All values below are estimates from a machine-learned model of what the named method would give, not calculations or measurements. Some random noise has been added.

At the ML-predicted DFT-r2SCAN level, the segregation energy per dopant atom for the Fe interstitial at the boundary between SiGe₃(001) and a film of a-SiO₂ (remark: an idealized interface; a learned potential made the glass) is -1.2 eV.
Applied to a layer of Mo(110) on a substrate of Pd-terminated PdCoO₂(0001) with O at 2/3 monolayer coverage sandwiched between them (remark: not checked against measurements), ML-predicted DFT-r2SCAN gives the work of separation after relaxation as 1.9 J m⁻².
Note that the ML-predicted DFT-HSE06 E_bind (isolated defects minus complex) for neutral pair from neutral constituents for the vacancy-calcium pair (V_Ce–Ca_Ce) in ceria (CeO2) (No. 225) is -0.64 eV.
The ML-predicted DFT-HSE06 functional places the binding energy of the complex for neutral defects (energy cost of separating the pair) for a Cᵢ-Agᵢ pair in MgO (Fm-3m) at about 4.8 eV.
Checked the ML-predicted DFT-r2SCAN interfacial segregation energy (energy at the preferred interface site, taking the semiconductor interior as zero) for Ge on the Si sublattice at the Si(001) face beneath a layer of IrO₂ (rutile type) (remark: an idealized interface) and got -0.1 eV.
Question: For a single N atom replacing Si at the ZrCu₅ (relaxed from COD 1524372)/Si(111) interface (remark: an idealized interface), what is the segregation energy (dopant energy at the best interface site minus that inside the semiconductor) in ML-predicted DFT-r2SCAN? Answer: about -2.89 eV.
